Machine-learning estimates, not calculations

Compound; Space group; Case; Method; Remark; Result
polar orthorhombic HfO2; -; complex of aluminum substituting for hafnium and a lithium interstitial; ML-estimated HSE06; shallow levels aren't counted; position of the -1/-2 level above the VBM 5.88 eV
SiC; -; +3 state of interstitial Ta atoms, 3C; ML-r2SCAN; -; migration energy 2.18 eV
alpha-Al2O3; R-3c; Ag on Al's site next to Mg on Al's site; estimated HSE06; -; defect-pair binding energy for Ag_Al(0) + Mg_Al(0) → Ag_Al–Mg_Al(0) 0.63 eV
Ga2O3; C2/m; migration of interstitial Ge, β-phase, charge 0; ML-HSE06; -; migration barrier 0.52 eV
silicon; -; 1NN complex of the N_i defect with a single Pt atom replacing Si; estimated HSE06; -; binding energy of the -1 complex 1.62 eV
monoclinic ZrO2; -; zinc in place of one zirconium atom paired with a Li_i interstitial; ML-estimated HSE06; -; binding energy at E_F = mid-gap 1.23 eV
MgO; Fm-3m; first-neighbour pair formed by the P-on-Mg substitution and substitutional B on the Mg site; surrogate HSE06; -; Fermi-level-dependent binding energy at the valence band's top 0.37 eV
ZnTe; F-43m; +4 state of Sn on interstitial sites, zinc-blende; ML-HSE06; -; energy barrier for diffusion (excluding formation) 1.53 eV
C; Fd-3m; Mg_C-N_i complex; surrogate HSE06; -; fixed-charge binding energy for Mg_C(0) + N_i(0) → Mg_C–N_i(0) 4.26 eV